Values estimated by a neural network (not first-principles results):

| formula | symmetry | system | functional | remark | result |
|---|---|---|---|---|---|
| Cmc21 MoP2(010) on Pmn21 Ag3AsS4(110) | - | - | ML-r²SCAN+rVV10 with HSE06 band edges | this method failed a lab check | n-type Schottky barrier 0.54 eV |
| orthorhombic Fe6PdPt5 | Immm | Pt–Pd exchange defect, charge: 0 | ML-DFT (r2SCAN) | - | defect formation energy E_form of a closely spaced antisite pair 0.07 eV |
| cubic GaP | F-43m | phosphorus on the gallium site | ML-r²SCAN with HSE06 band edges | further charges may be stable | acceptor ionization energy (0/1-) 1.93 eV |
| Si5Te2P2Ir6 | P-1 | - | ML-r²SCAN, quasi-harmonic to first order | - | αV/3 at 300 K (r2SCAN) 5.9 ppm/K |
| non-crystalline 43.1Ga2O3·29.3In2O3·27.6WO3 | - | - | ML-r²SCAN+rVV10 | a learned potential made the glass | dens. 6.12 g/cm3 |
| NbAg2Bi2O8 | P2/m | - | ML-hybrid DFT (HSE06) | - | estimated bandgap 0.00 eV |
| amorphous Si65Al30Y5 oxynitride with 61% N | - | - | ML-r²SCAN+rVV10 | a learned potential made the glass | formation energy relative to the pure elements -1.87 eV atom⁻¹ |
| Ba2MnO3 | Immm | - | ML-DFT (r2SCAN) | - | estimated bandgap 1.05 eV |